Estimates, from a fitted model

Columns: ML-estimated maximum zone-centre phonon frequency [cm⁻¹]; ML-estimated formation enthalpy [eV/atom]; ML-estimated volume per atom [Å³]; ML-estimated bulk modulus [gigapascals]
Ge₂KPd: 310 -0.34 24.3 38.7
Ge0.96In0.04: 290 0.03 23.0 68
Hf₀.₉₈Y₀.₀₂O₂: 760 -3.91 11.42 195
CsH₅In₅: 1400 0.00 21.3 21.2
Pt₃Rb₂Se₄: 240 -0.72 27.2 21.4
Ca₀.₅₁Sn₀.₄₉S: 280 -1.47 24.0 48.6
Tl₀.₀₁Cs₀.₉₉I: 65 -1.79 48.0 12.2
AlBa₂NbO₆: 780 -3.32 12.74 163
K2CoC2: 1700 0.04 22.8 32.2
Ga₂GeSe (#122): 290 -0.37 23.6 64
Nb₀.₉₂Ta₀.₀₈B₁.₉₉: 810 -0.74 8.99 300
CaO₃Yb: 650 -3.36 13.45 124
K3NiAg3C7O9: 1700 -0.93 16.02 29.9
Ba₂Cl₅Cs: 190 -2.79 32.4 23.6
B₂Cu₀.₇₅Zn₀.₂₅O₄ (#122): 1200 -2.28 8.61 187
Br₃Tm: 210 -2.16 33.7 17.3
CuO₆SSr₂: 1100 -2.34 12.89 85
AgCl₀.₆Br₀.₄: 130 -0.59 22.4 42.3
LiAlH₂CO₅: 3300 -2.07 9.32 44.4
Ba₁₁N₁₀Sn₂: 570 -0.72 23.5 49.3
Sm₀.₂Nd₀.₈TiClO₃: 800 -3.36 15.19 100
Li₁.₅Na₁.₅HoSb₂: 300 -0.83 23.9 38.5
PSe₄Y: 470 -0.99 26.4 34.3
O₄PZr: 1100 -3.13 11.55 130